ML estimates for possibly hypothetical materials:

With ML-r²SCAN, we obtain for TiRh4Al5 (P4/mmm) a predicted VBM–CBM gap of 0.0 eV.

With ML-r²SCAN, we obtain for ClO (P6₂22) a predicted VBM–CBM gap of 2.4 eV.